Approximate values from a learned model for real and hypothetical materials (not calculations).

LiInGe(331) surface in F-43m, #216 by ML-r2SCAN+rVV10 => work function 3.8 eV
Ag3Sb on an InP(100) substrate by ML-r2SCAN with HSE06 band edges (remark: this method failed a lab check) => electron barrier height 0.5 eV
Hf4NiSi(21-31) surface in R3m, #160 by ML-DFT (r2SCAN) => E_surf 2.0 J m⁻²
Y2ZrSi3(10-11) surface in P6/mmm, #191 by ML-DFT (r2SCAN) => work function 3.3 eV